Estimates, from a fitted model

# ML-estimated band gap [eV]
La3Nd2Ag9O12, 2.3
Ce3O4, 1.9
Cd0.02Pb0.98O1.968, 1.6
Rb0.08K1.92BaV4O12, 2.8
La0.6Y0.4H3, 2.2
Rb2NaI6In, 2.2
NaLi5Zn2PN5, 3.2
NaGaSe2, 2.9
LiNi2GaO4, 3.6
Na3LaGa3PS10, 3.2
Gd2Sb4Pd3S12, 0.9
Co2MnSeO6, 2.3
ZnInSbTe, 1.0
AuAsSe4, 1.2
Ca3As2Te3O13, 4.2
CsZn2BBr2O3, 6.0
Na4Hf3Se14, 1.8
Si0.26W0.74S2, 1.8
KGdSe4, 1.6
Al0.14Ga0.86CuTe2, 1.4
LiZn2FeO4, 2.6
Nd2TiCoO6, 1.7
Ga3SbP1.92As0.08, 1.6
Sn0.97Mg0.03O2, 3.9